Properties predicted by machine learning for materials that may not exist

At the ML-r²SCAN level, K2Sr2Ca3In3Sn (space group Pmm2) shows a plasma frequency of 1.94 eV. According to ML-HSE06, a-Y2O3-SiO2-Ta2O5 (molar ratio 38.2:52.9:8.8) (remark: a learned potential made the glass) has an estimated energy gap including band tails of 5.36 eV. According to ML-r2SCAN+rVV10, ScTb2La2As5 (space group No. 35) has a G-modulus of 50 GPa. According to ML-r²SCAN, ZnFe4V5 (space group No. 123) has a G-modulus of 80 GPa. According to ML-r²SCAN, a neutral S vacancy defect in V3PdS6 (space group No. 2) (S-rich) has a formation enthalpy of 1.66 eV. At the ML-r2SCAN+rVV10 level, C21H21ClSn (space group No. 146) shows an enthalpy of formation of -0.04 eV/atom. At the ML model of a dielectric-dependent hybrid + SOC level, the β-Al0.25In0.5Ga1.25O3/β-(InxGa1−x)2O3 (x = 0.125) interface, coherently strained to (−201)-oriented β-Ga2O3 (remark: this method failed a lab check) shows a hole barrier from β-Al0.25In0.5Ga1.25O3 into β-In0.25Ga1.75O3 of 0.23 eV. At the ML-HSE06 + SOC level, the In0.625Al0.25Ga0.125As0.3125P0.6875/Sn interface, coherently strained to (001)-oriented Si0.78125Ge0.21875 (remark: this method failed a lab check) shows an electron barrier from In0.625Al0.25Ga0.125As0.3125P0.6875 into Sn of -0.12 eV. According to ML-r2SCAN+rVV10, a neutral P vacancy defect in ScLaP2 (space group No. 122) (P-rich) has a formation enthalpy of 3.45 eV. At the ML-r2SCAN+rVV10 level, a (111)-oriented surface of lanthanum trialuminide (LaAl3) (space group No. 221) shows a γ_surf of 1.03 J/m^2. According to ML-r2SCAN+rVV10, P42/mnm TaO2(100) on P63/mmc Pt2B(0001) (remark: this method failed a lab check) has a work of separation of 1.74 J/m^2. According to an ML model of the study of a defect (r2SCAN, against HSE06's band edges), K in an interstitial position in MgPbLi2O4 (space group No. 31) (remark: further charges may be stable) has an energy of formation of the defect with the Fermi energy at the gap centre, in the growth limit that favours it of 2.04 eV. At the ML-r2SCAN, quasi-harmonic to first order level, hexagonal Cu5Gd shows a r2SCAN-calculated average linear thermal expansivity at T = 300 K of 14.2 ppm/K. According to ML-r²SCAN, CdB (space group No. 69) has an enthalpy of formation of 0.11 eV/atom. At the ML-r2SCAN+rVV10 level, C14H12ClNO3 (space group No. 2) shows a hole effective mass of 9.2 mₑ. According to ML-r²SCAN, Ca5Th3Zn4As3Ir8 (space group Pbam) has a bulk modulus B_0 of 111 GPa. At the ML-r²SCAN level, Sn as a dilute alloying solute in zirconium (Zr) (space group No. 191) shows an E_sol relative to the pure solute element of -1.23 eV. According to ML-r²SCAN, Na2Zn3SiHgSe7 (space group No. 10) has a G-modulus of 16.5 GPa. At the ML-PBEsol+U level, La2CoSbO6 (space group P21/c) (remark: without LO-TO splitting) shows a highest-frequency Γ mode without LO–TO splitting of 624 cm-1. According to ML-DD-RSH-CAM, La replacing Ba in HgBaSe2 (space group No. 26) (remark: further charges may be stable) has an ε(+1/0) − E_v of 1.82 eV. At the ML-r2SCAN with HSE06 band edges level, InGaP2 (110) with a NbRh3 overlayer (remark: this method failed a lab check) shows an n-type Schottky barrier of 0.83 eV. According to ML-r²SCAN, IrCaGe3 (space group No. 107) has an intrinsic resistivity at 300 K of 31.4 uOhm cm. According to ML-r2SCAN+rVV10, P2/c InNbO4 (110) on a R-3 MgTiO3 (01-12) substrate (remark: this method failed a lab check) has a work of separation of 1.97 J/m^2. At the ML-r2SCAN+U and HSE06 level, Au5Ag5FeS8 (space group No. 113) shows an optical dielectric constant of 7.71. According to ML-r2SCAN+rVV10 with HSE06 band edges, NiAl(110) on MgTiO3(0001) (ilmenite structure) has an n-type Schottky barrier of 1.34 eV. According to ML-RPBE, a (10-10)-oriented surface of V5AsBi3 (space group No. 193) has a DFT-RPBE NH2 adsorption energy of -0.75 eV. According to ML-HSE06, a (20-1)-oriented surface of Mg2P2O9 (space group No. 15) (from the bulk band edges) has an IP of 9.61 eV. According to ML-r2SCAN+rVV10, Hg2SCl2 (space group R-3m) has a hole effective mass of 1.79 mₑ. At the ML-r2SCAN+rVV10 level, Cs5SiAs3 (space group No. 62) shows a hole effective mass of 2.94 mₑ. At the ML-r2SCANh level, RbLiCrO4 (space group P31c) (remark: without LO-TO splitting) shows a highest-frequency Γ mode without LO–TO splitting of 993 cm-1. At the ML-r²SCAN level, amorphous P37Se63 (remark: a learned potential made the glass) shows a static dielectric constant of 9.9. According to ML-r2SCAN+rVV10 with HSE06 band edges, Al (111) bonded to zircon-type ZrSiO4 (101) has an n-type Schottky barrier of 1.93 eV.